ML-r²SCAN and r²SCAN+rVV10 predicts that CdMg₂S₂Se (Cmc2₁) has an electronic dielectric constant of 4.4. ML-HSE06 gives As₂BiF₁₈Ir (P1̄) an electronic dielectric constant of 2.3. ML-HSE06 gives gadolinium hafnate (C2/m) an electronic dielectric constant of 3.3. ML-HSE06 gives NS₃Y₃ (Pnma) an electronic dielectric constant of 5.8.